Estimates, from a fitted model

# ML-estimated Debye temperature [K]; ML-estimated enthalpy of formation ΔH_f [eV per atom]; ML-estimated temperature of fusion [kelvin]; ML-estimated average volume per atom [Å^3]; ML-estimated indentation hardness [GPa]
intermetallic Ti3Al0.53Ga0.47, 460 -0.30 1746 16.68 6.9
LaPtGe3, 280 -0.79 1545 20.0 3.49
CeBr4O12, 240 -0.52 562 15.55 2.36
Cs3PdCl5, 130 -1.78 762 36.1 0.74
Ba0.42Ni4Sb4.09Sn7.91, 260 -0.27 971 22.5 3.97
intermetallic Zr3Fe7, 430 -0.24 1860 14.61 8.2
intermetallic Ag2Rh, 270 0.15 1404 15.81 1.48
CaGe2P2, 380 -0.55 1256 21.0 4.85
intermetallic BaAl0.85Ga0.15Sn, 230 -0.59 1279 32.0 2.64
LiCoSi3 (lithium cobalt silicide), 570 -0.30 1192 13.41 9.6
Ni6V6C (nickel vanadium carbide), 480 -0.28 1607 11.64 8.3
Eu6Dy23, 140 -0.02 1338 36.7 0.421
NdPt3P (neodymium platinum phosphide), 220 -1.05 1714 17.59 5.1
intermetallic Ta0.18Zr0.82, 210 -0.03 1812 22.3 1.95
ZrCoAs (zirconium cobalt arsenide), 440 -0.93 1954 15.17 7.3
intermetallic CrGa2, 330 -0.12 1029 14.82 3.53
YbAgN4 (ytterbium silver nitride), 280 -0.10 1031 13.65 4.53
Hf6Ge6Ir, 320 -0.80 2088 17.81 7.9
Er5(GeP)2, 290 -1.24 2045 22.8 5.3
AlTeBr, 140 -0.94 880 32.5 0.91
TaNbVSeW, 290 -0.39 2040 16.66 6.4
intermetallic Ag0.97Fe0.03, 220 0.05 1135 17.04 1.39
CaSi3Pd, 380 -0.53 1364 17.70 6.2
TlPbSe2 (thallium lead selenide), 140 -0.39 943 28.7 0.69
Cr2La2Sn, 200 -0.34 1381 25.3 2.90
HoNi2Al9, 470 -0.43 1375 16.43 5.9
YAl4, 400 -0.36 1347 19.51 3.98
intermetallic CaPrGa, 240 -0.47 1190 29.7 2.33
Ce4C (cerium carbide), 180 -0.23 1180 27.2 1.22
La2Ir2O7, 390 -2.30 1832 12.71 9.8
intermetallic ZrAlPt2, 200 -1.10 1951 16.58 5.3
intermetallic Mo0.94Re0.06, 450 -0.01 2749 15.45 3.17